Surrogate-model predictions for real and hypothetical materials.

When MgMoO₄(110) with a cubic TaN(100) overlayer is calculated with ML-r²SCAN+rVV10 with HSE06 band edges (remark: this method failed a lab check), the n-type Schottky barrier is 0.61 eV.
When R-3m Bi(0001) on Pmn21 Ag2ZnGeS4(110) is calculated with ML-r²SCAN+rVV10 with HSE06 band edges (remark: this method failed a lab check), the n-type Schottky barrier is 0.76 eV.